{"formula": "orthorhombic SrMgPdAl2", "sg": "Imm2, orthorhombic", "xc": "ML-DFT (r2SCAN)", "average sound velocity [km/s]": 2.8}
{"formula": "double perovskite NaBa2ReO6", "xc": "ML-DFT (r2SCAN)", "average sound velocity [km/s]": 3.1}
{"formula": "Ni6RhPt5", "sg": "Immm", "xc": "ML-DFT (r2SCAN)", "average sound velocity [km/s]": 2.8}
{"formula": "orthorhombic YPd4Au3", "sg": "Pmma, orthorhombic", "xc": "ML-DFT (r2SCAN)", "average sound velocity [km/s]": 2.0}
{"formula": "orthorhombic CaYFeWO6", "sg": "Pban, orthorhombic", "xc": "ML-r2SCAN+U", "average sound velocity [km/s]": 3.5}
{"formula": "orthorhombic Ca2Zn8Fe9SiGe6", "sg": "Amm2, orthorhombic", "xc": "ML-DFT (r2SCAN)", "average sound velocity [km/s]": 3.2}
{"formula": "rhombohedral ZrTi2Zn2Cu4Sn6", "sg": "R3m, rhombohedral", "xc": "ML-DFT (r2SCAN)", "average sound velocity [km/s]": 2.8}
{"formula": "SrTeF6", "sg": "Fm-3m", "xc": "ML-DFT (r2SCAN)", "average sound velocity [km/s]": 2.6}
{"formula": "Ag4TeO5", "sg": "I4/m", "xc": "ML-DFT (r2SCAN)", "average sound velocity [km/s]": 2.2}
{"formula": "hexagonal RbPrS2", "sg": "P63/mmc, hexagonal", "xc": "ML-r2SCAN+rVV10", "average sound velocity [km/s]": 2.8}
{"formula": "trigonal CaPt3(SO4)6", "sg": "P3m1, trigonal", "xc": "ML-DFT (r2SCAN)", "average sound velocity [km/s]": 2.7}
{"formula": "triclinic In16H20FeO10", "sg": "P-1, triclinic", "xc": "ML-r2SCAN+rVV10", "average sound velocity [km/s]": 2.1}
{"formula": "orthorhombic lithium dimolybdate", "sg": "Cmce, orthorhombic", "xc": "ML-DFT (r2SCAN)", "average sound velocity [km/s]": 3.0}
{"formula": "NdLu3CrO9", "sg": "P21/c", "xc": "ML-DFT (r2SCAN)", "average sound velocity [km/s]": 3.0}
{"formula": "monoclinic RhSi3As3", "sg": "P21, monoclinic", "xc": "ML-DFT (r2SCAN)", "average sound velocity [km/s]": 4.3}
{"formula": "cubic HoPdCl", "sg": "F-43m, cubic", "xc": "ML-DFT (r2SCAN)", "average sound velocity [km/s]": 1.6}
{"formula": "tetragonal CsAu2In2", "sg": "I4/mmm, tetragonal", "xc": "ML-DFT (r2SCAN)", "average sound velocity [km/s]": 1.3}
{"formula": "orthorhombic Sc6Ga2Ta", "sg": "Immm, orthorhombic", "xc": "ML-DFT (r2SCAN)", "average sound velocity [km/s]": 3.3}
{"formula": "CrNi3As4", "sg": "Pm", "xc": "ML-DFT (r2SCAN)", "average sound velocity [km/s]": 3.1}
{"formula": "triclinic Mn2HfLa4", "sg": "P-1, triclinic", "xc": "ML-DFT (r2SCAN)", "average sound velocity [km/s]": 1.7}
{"formula": "tetragonal BaPd4Ni8", "sg": "I4/mmm, tetragonal", "xc": "ML-DFT (r2SCAN)", "average sound velocity [km/s]": 2.6}
{"formula": "hexagonal Mg5Ir3O12", "sg": "P-62m, hexagonal", "xc": "ML-DFT (r2SCAN)", "average sound velocity [km/s]": 3.7}
{"formula": "tetragonal Cd2YCu2InO7", "sg": "P4/mmm, tetragonal", "xc": "ML-DFT (r2SCAN)", "average sound velocity [km/s]": 3.2}
{"formula": "HoMoN2", "sg": "P-1", "xc": "ML-DFT (r2SCAN)", "average sound velocity [km/s]": 4.3}
{"formula": "tetragonal Ca3ZrCr2Ge18", "sg": "P4/mmm, tetragonal", "xc": "ML-DFT (r2SCAN)", "average sound velocity [km/s]": 3.1}
{"formula": "monoclinic Pr2Mn5Nb2Ge7", "sg": "Cm, monoclinic", "xc": "ML-DFT (r2SCAN)", "average sound velocity [km/s]": 3.3}
{"formula": "orthorhombic Al2Cd3InAgS8", "sg": "Pmn21, orthorhombic", "xc": "ML-DFT (r2SCAN)", "average sound velocity [km/s]": 2.4}
{"formula": "cubic Ca2Mg2Co", "sg": "Pn-3, cubic", "xc": "ML-DFT (r2SCAN)", "average sound velocity [km/s]": 3.1}
{"formula": "tetragonal RhIrIn2", "sg": "P4/mmm, tetragonal", "xc": "ML-DFT (r2SCAN)", "average sound velocity [km/s]": 2.5}
{"formula": "LaTa2NbMo8", "sg": "F-43m", "xc": "ML-DFT (r2SCAN)", "average sound velocity [km/s]": 2.7}
{"formula": "Nb2Co3Pt", "sg": "P63/mmc", "xc": "ML-DFT (r2SCAN)", "average sound velocity [km/s]": 3.0}
{"formula": "orthorhombic GdMn12", "sg": "Imm2, orthorhombic", "xc": "ML-DFT (r2SCAN)", "average sound velocity [km/s]": 3.4}